orthorhombic MnTaNbO6 (P21212) by ML-r²SCAN → total infrared intensity 12465 km/mol